Properties predicted by machine learning for possibly hypothetical materials (not calculations)

triclinic Sr₃Al₃NbSi₂O₁₄ (P1, no. 1)
functional: ML-r2SCAN meta-GGA
predicted dE_g/d ln V: -1.77 eV

monoclinic Ti₆Mn₃AlW₂C₃ (C2/m, no. 12)
functional: ML-r2SCAN meta-GGA
normalized volume derivative of the magnetic moment, (V/M)(dM/dV): 1.94

amorphous 41.6SnO₂–15.6Ga₂O₃–26.6SiO₂–16.2HfO₂ (mol%)
functional: ML-r²SCAN+rVV10
remark: a learned potential made the glass
mean coordination of the cations: 5.14

monoclinic Tb₃Si₂S₈I (C2/c, no. 15), (011) surface, from the bulk band edges
functional: ML-HSE06 hybrid DFT
remark: 4f levels left out
E_vac − E_CBM: 3.60 eV

orthorhombic Ir₂TaGa (Immm, no. 71)
functional: ML-r2SCAN meta-GGA
rms Fermi velocity ⟨v_F²⟩^(1/2): 6.63 ×10⁵ m/s

orthorhombic Sr₃InAs₃ (Pnma, no. 62)
functional: ML-r²SCAN+rVV10
ρ_calc: 4.91 g/cc

orthorhombic Y₃Zn₆Ga₂Si₆Au₄ (C222, no. 21)
functional: ML-r2SCAN meta-GGA
interband imaginary permittivity ε″ at 0.5 eV: 39.4

hexagonal Mg₇Sc₇In₉BiAu₁₅ (P6₃22, no. 182)
functional: ML-r2SCAN meta-GGA
SOC-corrected cohesive energy: 3.58 eV atom⁻¹